Machine-learned estimates follow: all values approximate what the named method would give, and none is a calculation or measurement. Some random noise has been added.

Checked the estimated HSE06 binding energy for neutral pair from neutral constituents (positive = bound) for Sb on O's site next to interstitial S in theta-Al2O3 (C2/m) and got 0.3 eV.
The estimated r2SCAN number for the bulk-to-interface transfer energy (dopant energy at the best interface site minus that in the semiconductor) of substitutional sulfur at the boundary between silicon(111) and a film of niobium digermanide (CrSi2 type) (remark: an idealized interface) is about -2.49 eV.
When the gallium(010)-on-magnesium fluoride (100) interface carrying hydrogen at a coverage of 1.45 ML (remark: this method failed a lab check: a work of adhesion's change between two substrates) is treated with estimated r2SCAN+rVV10, the impurity-modified work of separation is about 0.3 J/m².
The relaxed work of separation (impurity left on the energetically preferred surface) that estimated r2SCAN+rVV10 assigns to a film of strontium(001) on Ti-terminated titanium diboride (0001) with 6.3 aluminum atoms per square nanometre at the interface (remark: this method has passed no lab check, and failed one on pairs that react) is 1.8 J/m².
For Ru on Si's site next to W on Ge's site in zinc-blende SiGe (F-43m, an ordered alloy), estimated HSE06 gives the pairing energy for neutral defects (> 0 is attractive) as about 1.3 eV.
For the interfacial work of separation (both surfaces relaxed, impurity retained by the one that binds it more strongly) for the copper(001)-on-titanium carbide (110) interface carrying magnesium at a dose of 7.6e14 cm^-2 (remark: not checked against measurements), the estimated r2SCAN value is 2.2 J/m².
Going by estimated r2SCAN, the bulk-to-interface segregation energy for the YPb₂/silicon(111) interface with the Al_i defect (remark: an idealized interface) should be -2.2 eV.
The work of separation (relaxed separated slabs minus the joined interface, per unit area, with the impurity on its preferred side) obtained with estimated r2SCAN+rVV10 for the interface between tin(100) and α-cristobalite-type silica(111) containing fluorine at an areal density of 1.9 nm^-2 (remark: this method failed a lab check: a work of adhesion's change between two substrates) is 0.6 J/m².
With estimated HSE06, the binding energy E_b (> 0 is attractive) for neutral pair from neutral constituents for the Bi_O-Cd_Al associate in alpha-Al2O3 is 2.5 eV.
[estimated r2SCAN] The work of adhesion (energy per area to part the interface into relaxed surfaces, leaving the impurity where the energy is lower) for the tin(100)-on-dimolybdenum nitride (101) interface carrying 13.1 atoms of fluorine per square nanometre (remark: not checked against measurements) is 0.1 J/m².
In the case of Ni on Ge's site next to vanadium on Si's site in zinc-blende SiGe (F-43m, an ordered alloy), the association energy (neutral defects, positive means attraction) from estimated HSE06 is 1.8 eV.
Note that the estimated r2SCAN work of adhesion (energy per area to part the interface into relaxed surfaces, leaving the impurity where the energy is lower) for an overlayer of cerium(001) on Zr-terminated zirconium diboride (0001) with boron at a coverage of 0.80 ML at the buried interface (remark: not checked against measurements) is 3.0 J/m².
In estimated r2SCAN, the segregation energy (energy change on moving the dopant from inside the semiconductor to its most stable interface site) associated with an extra chromium atom between lattice sites at the interface that silicon(001) forms with chromium (remark: an idealized interface) is -2.5 eV.
At the estimated r2SCAN level, the segregation energy (minimum dopant energy over interface sites minus its energy within the semiconductor) for interstitial oxygen in the interfacial region of YGe/SiGe(110) (remark: an idealized interface) is -2.87 eV.
Question: For the copper(111)/Ta-terminated tungsten carbide-type tantalum nitride (0001) stack with a sheet density of 1.3e15 hydrogen atoms per cm² between the layers (remark: not checked against measurements), what is the work of separation after relaxation in estimated r2SCAN? Answer: about 1.70 J/m².
Our estimated HSE06 estimate of the pairing energy (neutral pair from neutral constituents, positive means attraction) for H_i-Au_Ga in zinc-blende GaSb is about 1.4 eV.
For reference, the estimated r2SCAN interface segregation energy (referenced to the dopant inside the semiconductor, negative if the best interface site attracts it) for an interface between hafnium nitride and silicon(001) containing one bismuth atom in place of a host Si atom (remark: an idealized interface) is -0.53 eV.
